Formula & Theory & Remark & Estimated Tauc band gap [eV] \\
\hline
non-crystalline phosphorus oxynitride (N/(N+O) = 0.58) & ML-r2SCAN with HSE06's shift & a learned potential made the glass; this method failed a lab check & 5.24 \\
amorphous Hf52Al48 oxynitride with 88% N & ML-r2SCAN with HSE06's shift & a learned potential made the glass; this method failed a lab check & 3.19 \\
non-crystalline Hf$_{0.37}$Zr$_{0.28}$Al$_{0.21}$Si$_{0.14}$O$_{1.9}$ & ML-r2SCAN with HSE06's shift & a learned potential made the glass; this method failed a lab check & 5.46 \\
non-crystalline Ti$_{0.6}$Sc$_{0.23}$La$_{0.17}$O$_{1.8}$ & ML-r2SCAN with HSE06's shift & a learned potential made the glass; this method failed a lab check & 4.30 \\
amorphous S25Sb4Te71 & ML-r2SCAN with HSE06's shift & a learned potential made the glass; this method failed a lab check & 0.56 \\
non-crystalline Si$_{0.63}$Te$_{0.37}$O$_x$ & ML-r2SCAN with HSE06's shift & a learned potential made the glass; this method failed a lab check & 3.96 \\
amorphous Ga47Ge26Se27 & ML-r2SCAN with HSE06's shift & a learned potential made the glass; this method failed a lab check & 0.82 \\
non-crystalline Ge$_{0.66}$Zr$_{0.18}$La$_{0.16}$O$_{1.92}$ & ML-r2SCAN with HSE06's shift & a learned potential made the glass; this method failed a lab check & 5.01 \\
amorphous Ge39Al29Sb19Zn13 oxide & ML-r2SCAN with HSE06's shift & a learned potential made the glass; this method failed a lab check & 3.76 \\
non-crystalline As$_{0.47}$Se$_{0.43}$Ge$_{0.06}$Sb$_{0.04}$ & ML-r2SCAN with HSE06's shift & a learned potential made the glass; this method failed a lab check & 1.29 \\
non-crystalline titanium lutetium oxynitride (Lu/(Ti+Lu) = 0.17, N/(N+O) = 0.25) & ML-r2SCAN with HSE06's shift & a learned potential made the glass; this method failed a lab check & 3.32 \\
non-crystalline Zn$_{0.44}$Ge$_{0.3}$Nb$_{0.18}$P$_{0.08}$O$_{1.69}$ & ML-r2SCAN with HSE06's shift & a learned potential made the glass; this method failed a lab check & 4.32 \\